Within ML-r2SCAN+rVV10 with HSE06 band edges, Ge(100) with a Cu3VS4(100) overlayer is found to have a conduction band lineup (film measured from the substrate) of 0.1 eV. AlCr2Bi2BTe12P2 [P-1] was studied in ML-r2SCAN+rVV10, where its predicted smallest direct gap including spin–orbit coupling (SOC) equals 0.5 eV. Nb2Cr2BC [C2/m] was studied in ML-r²SCAN, where its maximum integrated spin magnetization within an atomic sphere equals 0.9 Bohr magnetons. Within ML-r2SCAN+U and HSE06, Ba2Co(SO3)2Cl2 [Pnnm] is found to have an electronic polarizability of 22 Å³ per formula unit. Ba3Zn2GeAs3 [C2] was studied in ML-r2SCAN + SOC, where its CB spin-splitting coefficient α equals 0.121 eV Å. Within ML-r²SCAN, Pr2Cr3B6 [C2/c] (remark: 4f moments left out) is found to have a spin polarization ratio at the Fermi level of 6 %. A Zr(Y) center in yttrium cyanamide [R-3c] was studied in ML-HSE (remark: further charges may be stable), where its (0/−) level's depth below the conduction band minimum equals 0.8 eV. Ba12Al7Zn4Ga [Immm] was studied in ML-r²SCAN, where its Young's modulus of elasticity equals 37 GPa. Within ML-r²SCAN, SiGeW2O8 [C2/m] is found to have a cohesive energy of 6.1 eV atom⁻¹. Within ML-r²SCAN, AgPt2Si2 [I4/mmm] is found to have a P-wave velocity VP of 4.3 km/s. Within ML-r2SCAN+rVV10, AgSbSe2 [C2/c] is found to have a predicted smallest direct gap including spin–orbit coupling (SOC) of 1.1 eV. PrCa3In2 [Pmc21] was studied in ML-r²SCAN, where its P-wave velocity VP equals 3.7 km/s. Within ML-r²SCAN, Y2Ga6Fe4CuPd14 [R3m] is found to have a degree of spin polarization of the current of 44 %. Within ML-r2SCANh, lithium magnesium germanate [Pmn2_1] is found to have an average volume per atom of 11 Å^3/atom. Within ML-r²SCAN, Ba2Pd6GaAs [R-3m] is found to have an interband contribution to ε2 at 1.5 eV of 20. NbFe2Ir3 [P-3m1] was studied in ML-r²SCAN, where its spin polarization ratio at the Fermi energy (absolute value) equals 0 %.